Learned estimates of DFT results (not first-principles results)

We ran ML-r²SCAN+rVV10 on the (001) face of tetragonal As2Be2SSi in I-4m2, tetragonal and found that its ionization potential (IP) is 5.4 eV.
When the (100) face of tetragonal scandium vanadate (ScVO4) in I4_1/amd, tetragonal is calculated with ML-r²SCAN+rVV10, the ionization potential (IP) is 8.0 eV.
We ran ML-r²SCAN+rVV10 on the (100) surface of Lu2HfS5 in C2/m and found that its ionization potential (IP) is 6.4 eV.
We ran ML-r²SCAN+U+rVV10 on the (010) face of monoclinic copper niobate (CuNb2O6) in P2_1/c, monoclinic and found that its ionization potential (IP) is 7.4 eV.
We ran ML-r²SCAN+rVV10 on the (010) face of monoclinic Be7GdHg7LiS8Se8 in Cm, monoclinic and found that its ionization potential (IP) is 6.0 eV.
We ran ML-r²SCAN+rVV10 on the (010) face of orthorhombic Ba3I2MgN2 in Pbca, orthorhombic and found that its ionization potential (IP) is 3.2 eV.
We ran ML-DFT-PBEsol on the (100) face of monoclinic B5BeSi in C2, monoclinic and found that its ionization potential (IP) is 4.6 eV.
When the (0001) surface of AsF3 in R-3c is calculated with ML-DFT (r2SCAN), the ionization potential (IP) is 7.7 eV.
When the (010) face of orthorhombic Ba6GeN2S in Pmn2_1, orthorhombic is calculated with ML-DFT (r2SCAN), the ionization potential (IP) is 1.9 eV.
When the (112) face of tetragonal F8FeMgNiSn in I4_122, tetragonal is calculated with ML-r²SCAN+U, the ionization potential (IP) is 5.6 eV.
When the (110) face of orthorhombic Rb2Ni2PdS4 (rubidium nickel palladium sulfide) in Fmmm, orthorhombic is calculated with ML-DFT (r2SCAN), the ionization potential (IP) is 3.8 eV.
When the (110) face of tetragonal CeAgSe2 (cerium silver selenide) in I4_1md, tetragonal is calculated with ML-r²SCAN+rVV10, the ionization potential (IP) is 4.4 eV.
We ran ML-r²SCAN+rVV10 on the (103) face of tetragonal LiAgHgI4 (lithium silver mercury iodide) in I-4, tetragonal and found that its ionization potential (IP) is 6.2 eV.
When the (-111) face of triclinic PSScSe3 in P-1, triclinic is calculated with ML-r²SCAN+rVV10, the ionization potential (IP) is 6.2 eV.
We ran ML-DFT (r2SCAN) on the (120) face of tetragonal bromine pentafluoride (BrF5) in I4, tetragonal and found that its ionization potential (IP) is 9.6 eV.
When the (010) face of monoclinic ZrTi2O5 (zirconium titanium oxide) in P2/c, monoclinic is calculated with ML-r²SCAN+U, the ionization potential (IP) is 3.9 eV.
We ran ML-DFT (r2SCAN) on the (131) face of triclinic AlAsO4·H2O in P-1, triclinic and found that its ionization potential (IP) is 7.7 eV.
We ran ML-DFT (r2SCAN) on the (100) face of tetragonal As2HfO8Sr in I-4m2, tetragonal and found that its ionization potential (IP) is 7.6 eV.
We ran ML-DFT (r2SCAN) on the (001) face of orthorhombic arsenic pentaselenide (As2Se5) in Pccn, orthorhombic and found that its ionization potential (IP) is 5.6 eV.
When the (131) surface of Ni3(AsO4)2 in Cmce is calculated with ML-DFT (r2SCAN), the ionization potential (IP) is 6.8 eV.
We ran ML-DFT (r2SCAN) on the (11-21) face of trigonal PbSn2Cl6 (lead tin chloride) in P-31m, trigonal and found that its ionization potential (IP) is 6.5 eV.
When the (102) face of monoclinic RuTi3O8 (ruthenium titanium oxide) in P2_1, monoclinic is calculated with ML-DFT (r2SCAN), the ionization potential (IP) is 6.2 eV.
When the (108) surface of NaLiHg2Lu2Si2O8F4 in P21 is calculated with ML-DFT (r2SCAN), the ionization potential (IP) is 6.5 eV.
We ran ML-r²SCAN+rVV10 on the (01-11) face of trigonal Ca2PbF6 (calcium lead fluoride) in P-3m1, trigonal and found that its ionization potential (IP) is 7.1 eV.